Rough figures, taken from calculations and perturbed at random

We ran approximate HSE06 on the O_F-O_F associate in alpha-CaF2 and found that its E(+/0) - E_VBM is 4.2 eV.
We ran approximate HSE06 on Na on Mg's site next to Na on Mg's site in MgO (space group Fm-3m) and found that its E(−/2−) - E_VBM is 1.23 eV.
When the Be_Ga-Li_Ga associate in monoclinic Ga2O3 is calculated with approximate HSE06, the E(0/−) - E_VBM is 1.2 eV.
We ran approximate HSE06 on F_i in monoclinic ZrO2 (space group P21/c, no. 14) (remark: the host may rearrange around F_i(0); F_i can rearrange into a lower defect) and found that its E(0/−) - E_VBM is 1.25 eV.
When the F_O-V_Be associate in wurtzite BeO is calculated with approximate HSE06, the E(0/−) - E_VBM is 2.03 eV.
When the Ge_La-Zr_La associate in hexagonal La2O3 (space group P-3m1, no. 164) is calculated with approximate HSE06 (remark: the host may rearrange around Ge_La–Zr_La(+3)), the E(3+/2+) - E_VBM is 0.8 eV.
We ran approximate HSE06 on the Sn_In-V_In associate in zincblende InP (remark: Sn_In–v_In(+1) can rearrange into a lower defect; Sn_In–v_In(0) can rearrange into a lower defect; Sn_In–v_In can rearrange into a lower defect) and found that its E(+/0) - E_VBM is -0.14 eV.
We ran approximate HSE06 on a vacancy of Zr next to interstitial H in ZrSiO4 (space group I41/amd) and found that its E(−/3−) - E_VBM is 1.44 eV.